According to ML-DFT-r2SCAN, a (001)-oriented surface of Cr2 Nb3 Te4 (space group C2/m) has a work function of 4.2 eV. At the ML-HSE06+SOC level, Al0.1875Ga0.8125P/AlAs0.875P0.125 on GaAs(110) (remark: this method failed a lab check) shows an electron barrier from the first layer into the second of 0.0 eV. According to ML-DFT-r2SCAN, the V_Ge[0] defect in sillenite Bi12GeO20 (Ge-rich) has a formation energy of 7.9 eV. According to ML-DFT-r2SCAN, a dilute Sc solute in Nb (space group Im-3m) has a heat of solution from its element of 0.6 eV. According to ML-DFT-r2SCAN, RuGa in contact with amorphous hafnium oxide (remark: a learned potential made the glass; this method failed a lab check) has an effective work function of 4.0 eV. According to ML-HSE06+SOC, ZnS0.0625Te0.9375/Cd0.125Mg0.875Se on InP(001) (remark: this method failed a lab check) has a hole barrier from the first layer into the second of 1.7 eV. At the ML-DFT-r2SCAN level, the V_O[0] defect in Ge1 Hf1 O4 (space group I4_1/a) (O-rich) shows a formation energy of 4.5 eV. At the ML-DFT-r2SCAN level, Ge1 Ir2 La1 P1 (space group P4/nmm) shows a bulk modulus of 177 GPa. According to ML-DFT-r2SCAN, a film of tantalum disilicide on zinc sulfide (001) has an interface energy of 1.5 J/m². According to ML-DFT-HSE06, Cr1 I7 Na2 Se2 (space group P2_1/c) has an estimated band gap of 1.9 eV. At the ML-r2SCAN+rVV10 level, Fr2KPbI2Br3 (space group P4/mbm) shows an electron effective mass of 0.4 m_e. At the ML-r2SCAN+D4 level, Mo1 O5 Se1 (space group P2_1/c) shows a formation energy of -1.5 eV/atom. According to ML-HSE06+SOC, a Hg0.0625Cd0.9375S0.3125Se0.5Te0.1875/InxGa1−xAs (x = 0.6875) heterostructure (substrate: GaSb(001)) (remark: this method failed a lab check) has an electron barrier from the first layer into the second of -0.3 eV. According to ML-DFT-r2SCAN, KLiMnSe2 (space group I-4m2) has a formation energy of -1.3 eV/atom. At the ML-DFT-r2SCAN level, Cu3Au in contact with amorphous silica (remark: a learned potential made the glass) shows a unrelaxed work of separation of 0.3 J/m². At the ML-DFT-r2SCAN level, Au2 Ba1 Ge1 Se4 (space group I222) shows a mean lattice thermal conductivity with one isotope of each element at 300 K by the Boltzmann equation in r2SCAN of 0.9 W/(m K).